## DyNiBi in P-62m
ML-DFT-r2SCAN results
interband ε2 (2 eV): 18.4

## Zr4AlSi in P4/mcc
ML-DFT-r2SCAN results
interband ε2 (1.25 eV): 24.2

## Ga2AgSn in P21/m
ML-DFT-r2SCAN results
interband ε2 (0.75 eV): 89

## Sr5Ca2O8 in Pbcn
ML-r2SCAN shifted to the HSE06 gap results
predicted onset above band gap: 0.177 eV

## InWO4 in C2/c, absolute temperature 300 K
ML-r2SCAN+U results
four phonon percent of heat carrying phonons scattering: 7.9

## amorphous Hf87Ca13 oxynitride with 22% N
ML-r2SCAN+rVV10 results
remark: a learned potential made the glass
mean bond length: 2.157 Å

## EuCu2As3 in Cmmm
ML-DFT-r2SCAN results
least unscreened plasma energy over polarisations: 2.25 eV

## URu2Si2 in I4/mmm
ML-DFT-r2SCAN results
interband ε2 (0.75 eV): 35.4

## Sr2MnO4 in I4/mmm
ML-r2SCAN+U results
vibrational free energy (298 K): 30 meV/atom

## Ca2Pt5Cu5 in Pmmm
ML-DFT-r2SCAN results
volume: 16.2 Å³/atom

## GaVO3 in I4_1/amd, absolute temperature 300 K
ML-DFT-r2SCAN results
lattice thermal diffusivity: 6.2 mm²/s

## TbCa(SeO4)(OH)3 in Pnma
ML-r2SCAN+U and HSE06 results
highest polar longitudinal frequency: 3768 cm-1

## RbNb3O8 in P21/c
ML-DFT-HSE06 results
predicted least direct gap: 4.61 eV

## TlGaSi2O6 in P1
ML-DFT-r2SCAN results
electron density of states mass: 1.24 m_e

## SrNiGa in C2/m
ML-DFT-r2SCAN results
interband ε2 (1.5 eV): 16.8

## NaSrP in P-62m
ML-r2SCAN+rVV10 and r2SCAN results
largest shear thickness coupling k2: 0.3 %

## Ba2VN3 in Cmce, O-for-N substitution (O_N), at the allowed chemical potentials that minimize its formation energy
ML-r2SCAN with HSE06 band edges results
remark: further charges may be stable
formation energy with Fermi level at valence band top (charge 0): 0.58 eV

## TlV4Se4S4 in Cm
ML-DFT-r2SCAN results
Young's modulus: 54 GPa

## Ra3MnTa2Te9 in P1
ML-r2SCAN+U shifted to the HSE06 gap results
Abbe number: 7.3

## hexagonal Ti2AlC(0001) with a tetragonal ScVO4(101) overlayer
ML-r2SCAN+rVV10 results
shortest distance across: 2.00 Å

## SrBi2B6F26 in Pbcn, absolute temperature 300 K
ML-DFT-r2SCAN results
lattice thermal conductivity: 0.62 W/(m K)

## Ca6Hf9Al5Zn11 in R32
ML-DFT-r2SCAN results
elastic constant (C44): 48.6 GPa

## Ag2P4O11 in R-3c
ML-DFT-r2SCAN results
predicted least direct gap slope with log volume: 0.36 eV

## NaWAs4 in Cm
ML-DFT-r2SCAN results
formation energy with spin-orbit coupling: -0.18 eV/atom